# ML estimates for possibly hypothetical materials

Compound & Symmetry & Case & Functional & Remark & Result \\
\hline
Li$_{4}$Cu$_{3}$Cl$_{10}$ & C2/m & - & ML-DFT-r2SCAN & - & Curie Weiss temperature -6 K \\
NiGa$_{2}$TiO$_{6}$ & R3 & - & ML-r2SCAN+U & - & distance to the next valence band of its spin 0.005 eV \\
Au2Ga2SeS3 & C2 & Mg on Ga's site & ML-r2SCAN with HSE06 band edges & further charges may be stable & transition level below conduction band (0/-1) 2.06 eV \\
MnPdAu$_{2}$ & I$\bar{4}$m2 & - & ML-DFT-r2SCAN & - & resistivity times mean free path along best axis 12.5 ×10⁻¹⁶ Ω m² \\
Ba$_{2}$CeTiO$_{6}$ & C2/m & - & ML-r2SCAN + SOC & - & r2SCAN gap with the coupling 2.23 eV \\
Li$_{3}$Ac(BO$_{3}$)$_{2}$ & P2$_{1}$/c & temp. 300 K & ML-DFT-r2SCAN & - & four phonon percent of heat carrying phonons scattering 13.6 \\
Cu$_{3}$Ca$_{2}$TcO$_{6}$ & C2/m & - & ML-r2SCAN shifted to the HSE06 gap & - & onset of direct absorption at 1 per μm 1.96 eV \\
BaSrGa$_{3}$ & Cmcm & - & ML-DFT-r2SCAN & - & elastic constant (C11) 70 GPa \\
BaYInO$_{4}$ & P2$_{1}$/c & - & ML-r2SCAN shifted to the HSE06 gap + SOC & - & birefringence at 589 nm 0.029 \\
Rb$_{4}$PbSi$_{2}$Se$_{6}$ & C2 & - & ML-DFT-HSE06 & - & estimated least direct gap with spin-orbit coupling 2.63 eV \\
Ba$_{3}$Ra$_{2}$Sr$_{10}$O$_{15}$ & C2/m & - & ML-DFT-r2SCAN & - & mean phonon frequency 196 cm-1 \\
Y$_{3}$Co$_{2}$Ni$_{2}$Ir$_{9}$Pt$_{24}$ & R3m & - & ML-DFT-r2SCAN & - & highest plasma frequency 3.74 eV \\
Sr$_{5}$Nb$_{2}$O$_{10}$ & Cmc2$_{1}$ & - & ML-DFT-r2SCAN & - & hydrostatic bulk modulus 95 GPa \\
Y3Zr8Al13Fe3Rh6Au4 & Pm & - & ML-DFT-r2SCAN & probably metallic, and in good metals electrons carry most of the heat & minimum lattice thermal conductivity 0.92 W/(m K) \\
KF5 & P1 & - & ML-DFT-HSE06 & - & refractive index 1.488 \\
ordered Ba$_{0.75}$Ca$_{0.25}$CuO$_{2}$ & Pm & - & ML-DFT-r2SCAN & - & elastic constant (C13) 51 GPa \\
Zr$_{2}$Ir$_{3}$Zn & R$\bar{3}$m & - & ML-DFT-r2SCAN & - & Poisson ratio 0.324 \\
LiHfSiAg3S6 & Pnma & - & ML-r2SCAN+rVV10 & - & estimated band gap with spin-orbit coupling 1.68 eV \\
Na2S3Se4 & Fmmm & - & ML-DFT-r2SCAN & - & volume 26.3 Å³ per atom \\
C$_{16}$H$_{16}$N$_{2}$OMo & P$\bar{1}$ & - & ML-r2SCAN+rVV10 & - & electron density of states mass 7.6 m_e \\
Rb$_{6}$MgTe$_{4}$ & Cmcm & - & ML-r2SCAN+rVV10 and r2SCAN & - & total infrared intensity 880 km/mol \\
BiSbSe$_{3}$ & P2/m & V$_{\mathrm{Se}}^{0}$ & ML-r2SCAN+rVV10 & - & change of the net moment by a vacancy 0.000 μB \\
Ru$_{5}$Sn$_{2}$Al$_{2}$ & C2/m & - & ML-r2SCAN+rVV10 & - & reflectance (633 nm) 55.8 % \\
LaSc2Sb3 & Immm & - & ML-r2SCAN+rVV10 & - & interband ε2 (1.5 eV) 15.5 \\